Estimated by a model fitted to DFT

Calculations on a W(111) (Im-3m)/Ga(100) (Cmce) junction with ML-r2SCAN+rVV10 yield a work of separation of 3.7 J/m².

Calculations on a SrSn(001) (Cmcm)/YSi$_{2}$(101) (I4$_{1}$/amd) junction with ML-r2SCAN+rVV10 yield a work of separation of 1.1 J/m².

With ML-r2SCAN+rVV10, we obtain for a Cr(100) (Im-3m)/Nb(110) (Im-3m) junction a work of separation of 3.4 J/m².

Calculations on P63/mmc Os(10-10) on Fm-3m TiC(100) with ML-r2SCAN+rVV10 yield a work of separation of 3.9 J/m².

With ML-r2SCAN+rVV10, we obtain for a MnIr(112) (P4/mmm)/CuAl(001) (C2/m) junction a work of separation of 3.7 J/m².

Calculations on P4/mbm Hf3Si2(110) on P43212 ZnP2(001) with ML-r2SCAN+rVV10 (remark: this method failed a lab check: work of separation) yield a work of separation of 2.9 J/m².

Calculations on a Sb$_{2}$S$_{3}$(100) (Pnma)/SrMoO$_{4}$(001) (I4$_{1}$/a) junction with ML-r2SCAN+rVV10 yield a work of separation of 0.3 J/m².

Calculations on P-3m1 CaZn2P2(0001) on P-3m1 SrMg2Sb2(0001) with ML-r2SCAN+rVV10 yield a work of separation of 0.9 J/m².

Calculations on a Ru$_{4}$Si$_{3}$(001) (Pnma)/AgTcO$_{4}$(001) (I4$_{1}$/a) junction with ML-r2SCAN+rVV10 (remark: this method failed a lab check: work of separation) yield a work of separation of 1.7 J/m².

Calculations on Cmcm LaRh(010) on Pm-3m CuAu3(111) with ML-r2SCAN+rVV10 yield a work of separation of 2.3 J/m².

With ML-r2SCAN+rVV10, we obtain for an YSi$_{2}$(11-20) (P6/mmm)/WN(10-12) (P-6m2) junction a work of separation of 3.2 J/m².

Calculations on a LaSn$_{3}$(110) (Pm-3m)/SrTl(100) (Pm-3m) junction with ML-r2SCAN+rVV10 yield a work of separation of 1.5 J/m².

Calculations on Pm-3m CuAu3(111) on P42/mnm SnO2(101) with ML-r2SCAN+rVV10 (remark: this method failed a lab check: work of separation) yield a work of separation of 1.5 J/m².

Calculations on a La$_{3}$TaO$_{7}$(110) (Cmcm)/GaSe(0001) (P-6m2) junction with ML-r2SCAN+rVV10 yield a work of separation of 0.3 J/m².

Calculations on a NbB$_{2}$(10-11) (P6/mmm)/LaP(100) (Fm-3m) junction with ML-r2SCAN+rVV10 (remark: this method failed a lab check: work of separation) yield a work of separation of 2 J/m².

Calculations on a FePt(101) (P4/mmm)/GaP(100) (F-43m) junction with ML-r2SCAN+rVV10 (remark: this method failed a lab check: work of separation) yield a work of separation of 2.4 J/m².